# Learned estimates of DFT results for materials that may not exist (not first-principles results)

[ML-HSE06] Ca2Y3NpN6 (calcium yttrium neptunium nitride) [C2/m, no. 12], point defect V_N (remark: further charges may be stable): (+/0) defect level above the top of the valence band = 1.44 eV